Estimated by a model fitted to DFT

Nb(110) on ReB2(10−10) (rhenium diboride structure) by ML-r2SCAN+rVV10 (remark: this method has passed no lab check, and failed one on pairs that react) => work of separation 5.44 J m⁻²
Ba2BiSbO6(11-20) [R-3]/CsPbF3(110) [Pm-3m] by ML-r2SCAN+rVV10 => work of separation 0.64 J m⁻²
TaNi2(001) [I4/mmm]/IrGe4(10-10) [P3_121] by ML-r2SCAN+rVV10 => work of separation 3.25 J m⁻²
Rb2O(110) [Fm-3m]/Si2CN4(100) [Aea2] by ML-r2SCAN+rVV10 => work of separation 1.55 J m⁻²
PrH2(110) [Fm-3m]/La2Si2O7(011) [P2_1/c] by ML-r2SCAN+rVV10 (remark: this method failed a lab check: work of separation) => work of separation 1.23 J m⁻²
Fd-3m ZrMo2(100) on R-3m B6O(01-12) by ML-r2SCAN+rVV10 (remark: this method failed a lab check: work of separation) => work of separation 4.43 J m⁻²
TaP(001) [I4_1md]/PbS(100) [Fm-3m] by ML-r2SCAN+rVV10 (remark: this method failed a lab check: work of separation) => work of separation 3.07 J m⁻²
P-3m1 ZrS2(0001) on Pmc21 AlGaN2(100) [wurtzite (11-20)] by ML-r2SCAN+rVV10 => work of separation 0.43 J m⁻²
VIr3(100) [Pm-3m]/KSmS2(10-14) [R-3m] by ML-r2SCAN+rVV10 (remark: this method failed a lab check: work of separation) => work of separation 1.87 J m⁻²
SrNbO3(010) [Pnma]/YSi2(001) [I4_1/amd] by ML-r2SCAN+rVV10 => work of separation 2.28 J m⁻²
Fm-3m Li3Sb(111) on P-3m1 PtS2(0001) by ML-r2SCAN+rVV10 => work of separation 0.74 J m⁻²
NaTlO2(10-14) [R-3m]/Au2O3(100) [Fdd2] by ML-r2SCAN+rVV10 => work of separation 0.96 J m⁻²
BeF2(10-10) [P3_121]/ZrS3(001) [P2_1/m] by ML-r2SCAN+rVV10 => work of separation 0.22 J m⁻²
Bi(0001) [R-3m]/NaLuS2(10-14) [R-3m] by ML-r2SCAN+rVV10 (remark: this method failed a lab check: work of separation) => work of separation 0.38 J m⁻²
LiTl(100) [Pm-3m]/CuCl(100) [F-43m] by ML-r2SCAN+rVV10 (remark: this method failed a lab check: work of separation) => work of separation 1.42 J m⁻²
NdSe(100) [Fm-3m]/NbAu2(10-11) [P6/mmm] by ML-r2SCAN+rVV10 => work of separation 2.04 J m⁻²